These calculated values have been blurred a little, so none is exact.

Property: transfer energy from bulk Si to bulk Si0.75Ge0.25; system: Na as an interstitial at the interface of Si0.75Ge0.25 on Si(001) (1.69×10¹⁴ per cm²) (remark: the alloy is an ordered stand-in); approximate DFT (r2SCAN) value: about -0.1 eV.
System: the O-on-As substitutional defect at the interface of In0.5Al0.5As on (001)-oriented In0.5Ga0.5As (incorporated dose: 1.44x10^14 at/cm2); functional: approximate hybrid DFT (HSE06); partitioning energy (bulk In0.5Al0.5As minus bulk In0.5Ga0.5As): about -1.07 eV.
The table lists the approximate DFT (r2SCAN) transfer energy from bulk Si to bulk Si0.5Ge0.5 for substitutional S on Ge or Si sites at the Si0.5Ge0.5/Si(001) interface (incorporated dose: 1.69x10^14 at/cm2) (remark: the alloy is an ordered stand-in) as 0.14 eV.
The short answer is that the approximate DFT (r2SCAN) partitioning energy (bulk In0.25Ga0.75As minus bulk GaAs) for the Se-on-As substitutional defect at the interface of In0.25Ga0.75As on (001)-oriented GaAs (incorporated dose: 1.56x10^14 at/cm2) is -0.19 eV.
